Machine-learning estimates, not calculations

Compound & Method & Work of separation [J/m^2] \\
\hline
film of cubic CoSi$_{2}$(111) on cubic InTe(111) & ML-predicted r²SCAN+rVV10 & 1.3 \\
film of hexagonal LaGa$_{2}$(10-12) on hexagonal VP(10-10) & ML-predicted r²SCAN+rVV10 & 1.8 \\